A fitted model's guesses for known or invented materials:

We ran ML-r2SCAN with HSE06's shift on a-Hf0.75Al0.25O0.697N0.786 (remark: a learned potential made the glass; this method failed a lab check) and found that its predicted optical gap E_opt from Tauc extrapolation is 3.35 eV.

When a-(Nb2O5)0.73(La2O3)0.27 is calculated with ML-r2SCAN with HSE06's shift (remark: a learned potential made the glass; this method failed a lab check), the predicted optical gap E_opt from Tauc extrapolation is 4.38 eV.

We ran ML-r2SCAN with HSE06's shift on a-Ge28As22Sb20Se30 (at.%) (remark: a learned potential made the glass; this method failed a lab check) and found that its predicted optical gap E_opt from Tauc extrapolation is 0.59 eV.

We ran ML-r2SCAN with HSE06's shift on a-(Al2O3)0.389(ZrO2)0.5(HfO2)0.111 (remark: a learned potential made the glass; this method failed a lab check) and found that its predicted optical gap E_opt from Tauc extrapolation is 5.45 eV.

We ran ML-r2SCAN with HSE06's shift on a-Al0.44Si0.33Hf0.23O1.317N0.309 (remark: a learned potential made the glass; this method failed a lab check) and found that its predicted optical gap E_opt from Tauc extrapolation is 4.83 eV.

When a-(SrO)0.684(Y2O3)0.316 is calculated with ML-r2SCAN with HSE06's shift (remark: a learned potential made the glass; this method failed a lab check), the predicted optical gap E_opt from Tauc extrapolation is 4.43 eV.

When a-(SiO2)0.79(ZnO)0.21 is calculated with ML-r2SCAN with HSE06's shift (remark: a learned potential made the glass; this method failed a lab check), the predicted optical gap E_opt from Tauc extrapolation is 5.14 eV.

We ran ML-r2SCAN with HSE06's shift on amorphous La50Fe25Al25 oxide (remark: a learned potential made the glass; this method failed a lab check) and found that its predicted optical gap E_opt from Tauc extrapolation is 4.56 eV.

When a-Si37As11Se41S11 (at.%) is calculated with ML-r2SCAN with HSE06's shift (remark: a learned potential made the glass; this method failed a lab check), the predicted optical gap E_opt from Tauc extrapolation is 2.23 eV.

When amorphous Si67Al23Zr10 oxynitride with 42% N is calculated with ML-r2SCAN with HSE06's shift (remark: a learned potential made the glass; this method failed a lab check), the predicted optical gap E_opt from Tauc extrapolation is 4.00 eV.

When a-B0.65Si0.35O1.482N0.129 is calculated with ML-r2SCAN with HSE06's shift (remark: a learned potential made the glass; this method failed a lab check), the predicted optical gap E_opt from Tauc extrapolation is 6.36 eV.

When amorphous Mg57Co22Ge21 alloy (at.%) is calculated with ML-r2SCAN with HSE06's shift (remark: a learned potential made the glass; this method failed a lab check), the predicted optical gap E_opt from Tauc extrapolation is 2.15 eV.

When a-(SnO2)0.699(HfO2)0.208(Ga2O3)0.093 is calculated with ML-r2SCAN with HSE06's shift (remark: a learned potential made the glass; this method failed a lab check), the predicted optical gap E_opt from Tauc extrapolation is 2.87 eV.

We ran ML-r2SCAN with HSE06's shift on a-(Nb2O5)0.654(Sc2O3)0.215(SrO)0.131 (remark: a learned potential made the glass; this method failed a lab check) and found that its predicted optical gap E_opt from Tauc extrapolation is 4.33 eV.

When a-(SiO2)0.824(P2O5)0.159(La2O3)0.018 is calculated with ML-r2SCAN with HSE06's shift (remark: a learned potential made the glass; this method failed a lab check), the predicted optical gap E_opt from Tauc extrapolation is 7.16 eV.

We ran ML-r2SCAN with HSE06's shift on a-Ag26Sb12Te62 (at.%) (remark: a learned potential made the glass; this method failed a lab check) and found that its predicted optical gap E_opt from Tauc extrapolation is 0.44 eV.

When a-Sn24Ge69S7 (at.%) is calculated with ML-r2SCAN with HSE06's shift (remark: a learned potential made the glass; this method failed a lab check), the predicted optical gap E_opt from Tauc extrapolation is 0.27 eV.

When a-(SiO2)0.859(Al2O3)0.087(GeO2)0.054 is calculated with ML-r2SCAN with HSE06's shift (remark: a learned potential made the glass; this method failed a lab check), the predicted optical gap E_opt from Tauc extrapolation is 6.26 eV.

We ran ML-r2SCAN with HSE06's shift on amorphous Ta47C40B13 oxide (remark: a learned potential made the glass; this method failed a lab check) and found that its predicted optical gap E_opt from Tauc extrapolation is 4.80 eV.

We ran ML-r2SCAN with HSE06's shift on amorphous La61Mg25Ta7Hf7 oxide (remark: a learned potential made the glass; this method failed a lab check) and found that its predicted optical gap E_opt from Tauc extrapolation is 5.08 eV.

When a-(SiO2)0.964(Ta2O5)0.036 is calculated with ML-r2SCAN with HSE06's shift (remark: a learned potential made the glass; this method failed a lab check), the predicted optical gap E_opt from Tauc extrapolation is 6.25 eV.

When a-Hf0.59Ga0.28Zr0.13O0.744N0.744 is calculated with ML-r2SCAN with HSE06's shift (remark: a learned potential made the glass; this method failed a lab check), the predicted optical gap E_opt from Tauc extrapolation is 3.20 eV.

When a-(Al2O3)0.32(La2O3)0.28(WO3)0.4 is calculated with ML-r2SCAN with HSE06's shift (remark: a learned potential made the glass; this method failed a lab check), the predicted optical gap E_opt from Tauc extrapolation is 4.48 eV.

We ran ML-r2SCAN with HSE06's shift on a-(HfO2)0.99(Al2O3)0.01 (remark: a learned potential made the glass; this method failed a lab check) and found that its predicted optical gap E_opt from Tauc extrapolation is 5.46 eV.

We ran ML-r2SCAN with HSE06's shift on a-B0.52Al0.48O0.6N0.6 (remark: a learned potential made the glass; this method failed a lab check) and found that its predicted optical gap E_opt from Tauc extrapolation is 4.86 eV.

We ran ML-r2SCAN with HSE06's shift on amorphous Al66Ti34 oxynitride with 52% N (remark: a learned potential made the glass; this method failed a lab check) and found that its predicted optical gap E_opt from Tauc extrapolation is 3.37 eV.

We ran ML-r2SCAN with HSE06's shift on a-Si0.43La0.4B0.17O0.686N0.686 (remark: a learned potential made the glass; this method failed a lab check) and found that its predicted optical gap E_opt from Tauc extrapolation is 4.04 eV.

When a-Ta18Se63S19 (at.%) is calculated with ML-r2SCAN with HSE06's shift (remark: a learned potential made the glass; this method failed a lab check), the predicted optical gap E_opt from Tauc extrapolation is 1.62 eV.

We ran ML-r2SCAN with HSE06's shift on a-(HfO2)0.904(La2O3)0.064(SiO2)0.032 (remark: a learned potential made the glass; this method failed a lab check) and found that its predicted optical gap E_opt from Tauc extrapolation is 5.54 eV.

When a-Na0.58B0.42O0.325N0.397 is calculated with ML-r2SCAN with HSE06's shift (remark: a learned potential made the glass; this method failed a lab check), the predicted optical gap E_opt from Tauc extrapolation is 3.98 eV.

We ran ML-r2SCAN with HSE06's shift on amorphous Zn49Si32W19 oxide (remark: a learned potential made the glass; this method failed a lab check) and found that its predicted optical gap E_opt from Tauc extrapolation is 4.41 eV.

We ran ML-r2SCAN with HSE06's shift on amorphous Te77Sc23 oxide (remark: a learned potential made the glass; this method failed a lab check) and found that its predicted optical gap E_opt from Tauc extrapolation is 3.68 eV.